## monoclinic Ca4Fe5Mo6O20 (space group P21)
ML-r2SCAN+U and HSE06 results
vibrational part of the static dielectric constant: 9.7

## orthorhombic SrRhMg2 (space group Cmcm)
ML-r²SCAN results
elastic constant C11: 75 GPa

## orthorhombic Y9TmMg7In17Ge6Pd11 (space group Imm2)
ML-r²SCAN results
remark: 4f moments left out
total magnetic moment per atom: 0.000 Bohr magnetons per atom

## corundum-type Mg4Nb2O9, N_O
ML-HSE results
remark: further charges may be stable
charge-state transition level (0/−1) under the CBM: 3.26 eV

## triclinic Pb4Sc2O7 (space group P-1)
ML-r2SCAN+rVV10 shifted to the HSE06 gap results
static electronic birefringence: 0.084

## Mg2HgCdS4 (space group I-42m)
ML-r2SCAN with spin–orbit coupling results
r2SCAN+SOC band gap: 2.03 eV

## monoclinic Ba3SrZn2Sb6Ir6Pd2 (space group C2/m)
ML-r²SCAN results
ε_2 at 0.5 eV excluding the intraband (Drude) term: 44.2

## TaCu2AsO7 (space group I41/a)
ML-r2SCAN+U shifted to the HSE06 gap results
estimated absorption threshold measured from the band-gap energy: 0.081 eV

## triclinic La4Gd2Hf3Ge2PbO21 (space group P-1)
ML-r²SCAN results
ferromagnetic stabilization energy relative to the lowest competing magnetic order: 0 meV per magnetic atom

## orthorhombic RbPO2Cl2 (space group Pnma)
ML-r2SCAN shifted to the HSE06 gap results
Abbe number: 56.8

## NiHfTiO5 (space group Pnma), at 300 K
ML-r2SCAN+U results
κ_lat: 5.7 W/m-K

## orthorhombic AcCu2AsB (space group Cmcm)
ML-r²SCAN results
ε_2 at 0.5 eV excluding the intraband (Drude) term: 31.3

## monoclinic Mg2Cu2Ge (space group C2/c)
ML-r²SCAN results
ε_2 at 1.25 eV excluding the intraband (Drude) term: 35.4

## monoclinic In4WO5 (space group P2/c)
ML-r²SCAN results
density: 6.88 g/cm^3

## hexagonal Rb8Mg2Zn2SiSn2Ge (space group P63/m)
ML-r2SCAN with spin–orbit coupling results
spin splitting of the valence band: 0.00 meV

## BaNiSeO (space group Cmc21)
ML-r2SCAN with spin–orbit coupling results
CB spin splitting: 1.6 meV